BeCdZn2Te4 [I-42m] by ML-r2SCAN -> lattice contribution to the thermal conductivity at room temperature (directional average, single isotope per element, r2SCAN + BTE) 8 W m⁻¹ K⁻¹
NaLiNp2O6 [I-42d], at 300 K by ML-r²SCAN+U -> isotopically pure lattice thermal conductivity 3.1 W m⁻¹ K⁻¹